# ML estimates for real and hypothetical materials (not simulated directly)

[ML-DFT-r2SCAN] BiPt₅Y₁₀ (P4/nbm): mass-specific isochoric heat capacity at 298 K = 0.19 J/(g K)
[ML-DFT-r2SCAN] Sr2Cu2C3 (P-3m1): absolute value of the spin polarization at E_F = 5 %
[ML-DFT-r2SCAN] PrOF (Pnma): lattice vibrational free energy at 100 K = 46 meV per atom
[ML-DFT-r2SCAN] HgAs₃O₆ (P6₃/mcm): average acoustic velocity = 1.9 km/s
[ML-r2SCAN+rVV10] Ru₃As₂ (P-4m2): imaginary part of the dielectric constant due to interband transitions at 1.25 eV = 27
[ML-DFT-r2SCAN] LuV₃₁C₃₁H (C2/m): saturation magnetization = 0.01 T
[ML-r2SCAN shifted to the HSE06 gap] Li₈Te₂SeS (I4/mmm): direct-transition absorption onset at α = 1 × 10⁴ cm⁻¹ = 3.9 eV
[ML-r2SCAN+rVV10 with HSE06 band edges] scandium dodecaboride (111) contact to Al₅C₃N(0001) (remark: this method failed a lab check): E_F − E_v at the interface = 1.4 eV
[ML-DFT-r2SCAN] Pu₂LaF₆ (P-3m1): DOS at E_F = 0.6 per eV per atom
[ML-r2SCAN+U] Ba3Mn2MoO9 (P63/mmc), at 300 K: median phonon mean free path for heat conduction = 25 nm
[ML-r2SCAN+rVV10] MgCdS2 (R3m): Young modulus = 50 GPa
[ML-r2SCAN+rVV10] C₉H₇FO₂S (P-1): inverse volume compressibility = 10 GPa